{"formula": "Tb2CdGeSb2S8", "sg": "P-1, #2", "xc": "ML-r2SCAN shifted to the HSE06 gap", "real part of the complex refractive index at 589 nm": 3.21}
{"formula": "MgZn2O3", "sg": "P21, #4", "xc": "ML-r2SCAN shifted to the HSE06 gap", "real part of the complex refractive index at 589 nm": 1.87}
{"formula": "AgMnF5", "sg": "Pbcm, #57", "xc": "ML-r2SCAN shifted to the HSE06 gap", "real part of the complex refractive index at 589 nm": 2.22}
{"formula": "Ag2Bi4O7", "sg": "P-1", "xc": "ML-r2SCAN shifted to the HSE06 gap", "real part of the complex refractive index at 589 nm": 2.45}
{"formula": "Rb3Na2Ti4F23", "sg": "P21/c, #14", "xc": "ML-r2SCAN shifted to the HSE06 gap", "real part of the complex refractive index at 589 nm": 1.53}
{"formula": "Pb3(AsO4)2", "sg": "C2/c", "xc": "ML-r2SCAN shifted to the HSE06 gap", "real part of the complex refractive index at 589 nm": 2.09}
{"formula": "N9H18B10", "sg": "P-1, #2", "xc": "ML-r2SCAN+rVV10 shifted to the HSE06 gap", "real part of the complex refractive index at 589 nm": 1.69}
{"formula": "C12H6O3", "sg": "C2/c, #15", "xc": "ML-r2SCAN+rVV10 shifted to the HSE06 gap", "real part of the complex refractive index at 589 nm": 1.96}